Estimated by a model fitted to DFT

Within ML-estimated r2SCAN+rVV10, a Co(0001) coating on CuAl2-type Ni2B(112) (remark: this method has passed no lab check, and failed one on pairs that react) is found to have a W_sep of 4.08 J m⁻².
Within ML-estimated r2SCAN+rVV10, C2/m CoGe(001) on Fm-3m La(111) is found to have a W_sep of 3.56 J m⁻².
Within ML-estimated r2SCAN+rVV10, I-42d AgGaS2(101) on Fm-3m Rb2Te(110) is found to have a W_sep of 0.58 J m⁻².
P63/mmc Hf(10-11) on Fm-3m BaS(100) was studied in ML-estimated r2SCAN+rVV10 (remark: this method failed a lab check: work of separation), where its W_sep equals 1.11 J m⁻².
Within ML-estimated r2SCAN+rVV10, P6/mmm ZrB2(11-20) on Cmcm NiB(110) is found to have a W_sep of 4.12 J m⁻².
the P4/mmm TaRu(101)/Fd-3m C(110) interface was studied in ML-estimated r2SCAN+rVV10 (remark: this method failed a lab check: work of separation), where its W_sep equals 5.15 J m⁻².
Within ML-estimated r2SCAN+rVV10, the P63/mmc PdTe(0001)/Fm-3m Mg2Sn(111) interface (remark: this method failed a lab check: work of separation) is found to have a W_sep of 2.11 J m⁻².
the Fm-3m ThO2(110)/I-42d CuInS2(110) interface was studied in ML-estimated r2SCAN+rVV10, where its W_sep equals 1.21 J m⁻².
Within ML-estimated r2SCAN+rVV10, the Pmmn TaNi3(100)/P63/mmc Cd(0001) interface is found to have a W_sep of 2.49 J m⁻².
Within ML-estimated r2SCAN+rVV10, the P4/mmm MnIr(112)/C2/m Ni3Sn4(001) interface is found to have a W_sep of 3.18 J m⁻².
C2/m Hf2Te(100) on Fm-3m SrO(100) was studied in ML-estimated r2SCAN+rVV10 (remark: this method failed a lab check: work of separation), where its W_sep equals 0.99 J m⁻².
an Y(0001) coating on anti-CdI2-type Ta2C(01−12) was studied in ML-estimated r2SCAN+rVV10 (remark: this method has passed no lab check, and failed one on pairs that react), where its W_sep equals 3.31 J m⁻².
Within ML-estimated r2SCAN+rVV10, P6/mmm MgB2(0001) on F-43m BeTe(111)B (remark: this method failed a lab check: work of separation) is found to have a W_sep of 1.49 J m⁻².
Within ML-estimated r2SCAN+rVV10, the P-3m1 Ni2In3(01-11)/C2 Ni5Ge3(100) interface is found to have a W_sep of 2.6 J m⁻².
the P42/mnm IrO2(100)/P-3m1 SrMg2N2(0001) interface was studied in ML-estimated r2SCAN+rVV10 (remark: this method failed a lab check: work of separation), where its W_sep equals 2.06 J m⁻².
Within ML-estimated r2SCAN+rVV10, an In(101) coating on Ca-terminated orthorhombic perovskite-type CaSnO3(010) (remark: this method failed a lab check: a work of adhesion's change between two substrates) is found to have a W_sep of 0.75 J m⁻².
a Cr(110) coating on Al-terminated aluminium diboride-type AlB2(0001) was studied in ML-estimated r2SCAN+rVV10 (remark: this method has passed no lab check, and failed one on pairs that react), where its W_sep equals 4.19 J m⁻².
Within ML-estimated r2SCAN+rVV10, Rh(001) on TiAl-ended Ti3AlC(111) (antiperovskite structure) (remark: this method has passed no lab check, and failed one on pairs that react) is found to have a W_sep of 6.1 J m⁻².
Within ML-estimated r2SCAN+rVV10, the Pm-3m ScPt(110)/P63/mmc Sm(0001) interface is found to have a W_sep of 2.53 J m⁻².
the P63/m Nb3Se4(10-10)/Pm-3n Nb3Pt(100) interface was studied in ML-estimated r2SCAN+rVV10, where its W_sep equals 2.15 J m⁻².
Within ML-estimated r2SCAN+rVV10, F-43m CdSe(110) on Fm-3m NaH(100) is found to have a W_sep of 0.43 J m⁻².
Within ML-estimated r2SCAN+rVV10, the Pm-3m KZnF3(110)/P4/nmm TmOI(001) interface is found to have a W_sep of 0.24 J m⁻².
the Fm-3m Rh(111)/P213 PtAl(111) interface was studied in ML-estimated r2SCAN+rVV10, where its W_sep equals 4.16 J m⁻².
a Cd(0001) coating on S-terminated 211 MAX-type Ti2SC(0001) was studied in ML-estimated r2SCAN+rVV10 (remark: this method has passed no lab check, and failed one on pairs that react), where its W_sep equals 1.22 J m⁻².
Within ML-estimated r2SCAN+rVV10, the I41/amd Mo2N(101)/P-62m TaN(11-20) interface is found to have a W_sep of 3.75 J m⁻².
Within ML-estimated r2SCAN+rVV10, the Pm-3m RbGeI3(100)/I4/mmm Sr2TiO4(001) interface is found to have a W_sep of 0.41 J m⁻².
Within ML-estimated r2SCAN+rVV10, Bi(0001) on YF3(010) (β-YF3 structure) (remark: this method failed a lab check: a work of adhesion's change between two substrates) is found to have a W_sep of 0.21 J m⁻².
Within ML-estimated r2SCAN+rVV10, the Fd-3m Pd13Te3(100)/Fm-3m CaS(100) interface (remark: this method failed a lab check: work of separation) is found to have a W_sep of 1.26 J m⁻².
the Pm-3n Nb3Ge(110)/I41/amd Mo2N(101) interface was studied in ML-estimated r2SCAN+rVV10, where its W_sep equals 5.27 J m⁻².
the I4/mmm KAgO(101)/Fm-3m KCl(110) interface was studied in ML-estimated r2SCAN+rVV10, where its W_sep equals 0.32 J m⁻².
the P4/mbm Ta3B2(111)/P63/mmc Cd(10-10) interface was studied in ML-estimated r2SCAN+rVV10, where its W_sep equals 2.64 J m⁻².
Within ML-estimated r2SCAN+rVV10, the Fm-3m ErSb(100)/Pnma Nb2C(201) interface is found to have a W_sep of 2.37 J m⁻².